Estimates, from a fitted model

Columns: ML-estimated direct gap [electron-volts]; ML-estimated energy of formation [eV per atom]
Cs$_2$Eu$_3$Sn$_2$S$_8$ (cesium europium tin sulfide), 2.01 -1.58
Gd$_4$BePd$_4$O$_{15}$ (gadolinium beryllium palladium oxide), 2.08 -2.21
Ge$_2$Na$_2$S$_8$Sr$_3$, 3.53 -1.51
K6HgMo3O13, 4.64 -2.03
CrRh2Te4O6 (Pbca), 1.19 -1.12
NiH$_{12}$C$_{12}$I$_2$O$_6$, 3.45 -0.35
GeS0.22Se0.78, 1.27 -0.29
BrCrHoO$_4$ (C2/m), 2.31 -2.47